Machine-learning estimates, not calculations

## tetragonal zirconium oxide (P42/nmc, tetragonal), Nb_i diffusion, 2+ charge state
ML-DFT-r2SCAN results
migration barrier: 2.21 eV

## 4H-carborundum (P63mc, hexagonal), Cu_i diffusion, 1- charge state
surrogate DFT-r2SCAN results
migration barrier: 1.48 eV